ML-HSE06 predicts that Zr on Tb's site in Tb2S3 (Pnma) (remark: further charges may be stable; 4f levels left out) has a (0/+1) thermodynamic transition level above the valence band edge of 1.3 eV.
ML-HSE06 gives interstitial H (H<sub>i</sub>) in orthorhombic MgNb<sub>2</sub>Hg<sub>2</sub>O<sub>8</sub> (Imm2, No. 44) (remark: further charges may be stable) a (0/+1) thermodynamic transition level above the valence band edge of 2.8 eV.
ML-DD-RSH-CAM predicts that V_Ag in AgNiAlBr₆ (R3, No. 146) (remark: further charges may be stable) has a (0/+1) thermodynamic transition level above the valence band edge of 0.5 eV.
ML-r2SCAN+rVV10 with HSE06 band edges gives a Mn substitutional on B (Mn<sub>B</sub>) in tetragonal CuGe<sub>2</sub>BP<sub>4</sub> (I-4, No. 82) (remark: further charges may be stable) a (0/+1) thermodynamic transition level above the valence band edge of 0.2 eV.
ML-HSE06 gives a Ge substitutional on As (Ge<sub>As</sub>) in monoclinic LaAsSe<sub>4</sub> (P2<sub>1</sub>/c, No. 14) (remark: further charges may be stable) a (0/+1) thermodynamic transition level above the valence band edge of 0.3 eV.
ML-HSE06 gives a vanadium substitutional on As in orthorhombic Cu<sub>3</sub>AsS<sub>4</sub> (Pmn2<sub>1</sub>, No. 31) (remark: further charges may be stable) a (0/+1) thermodynamic transition level above the valence band edge of 0.0 eV.
ML-HSE06 predicts that a La substitutional on Ca (La<sub>Ca</sub>) in tetragonal BaCa<sub>2</sub>BiAs (P4mm, No. 99) (remark: further charges may be stable) has a (0/+1) thermodynamic transition level above the valence band edge of 1.7 eV.
ML-r2SCAN with HSE06 band edges gives a Sb substitutional on Ge (Sb<sub>Ge</sub>) in Sr<sub>2</sub>MgGe<sub>2</sub>O<sub>7</sub> melilite (remark: further charges may be stable) a (0/+1) thermodynamic transition level above the valence band edge of 3.4 eV.
ML-HSE06 gives a native Bi interstitial (Bi<sub>i</sub>) in tetragonal Bi<sub>2</sub>MgSe<sub>6</sub> (P4<sub>2</sub>/mnm, No. 136) (remark: further charges may be stable) a (0/+1) thermodynamic transition level above the valence band edge of 0.5 eV.
ML-r2SCAN with HSE06 band edges predicts that a S substitutional on O (S<sub>O</sub>) in trigonal aluminum orthophosphate (P3<sub>1</sub>21, No. 152) (remark: further charges may be stable) has a (0/+1) thermodynamic transition level above the valence band edge of 1.5 eV.
ML-r2SCAN with HSE06 band edges predicts that interstitial Ti (Ti<sub>i</sub>) in cubic elemental silicon (Fd-3m, No. 227) (remark: further charges may be stable) has a (0/+1) thermodynamic transition level above the valence band edge of 0.7 eV.
ML-DD-RSH-CAM predicts that interstitial H (H<sub>i</sub>) in cubic hafnium vanadate (Pa-3, No. 205) (remark: further charges may be stable) has a (0/+1) thermodynamic transition level above the valence band edge of 3.3 eV.